Estimates for ideal, clean interfaces

surrogate r2SCAN+rVV10 run on Al (100) (Fm-3m)/BaTiO3 (100) (Amm2) stack (remark: this method failed a lab check: work of separation) finished: work of separation = 1.84 J m-2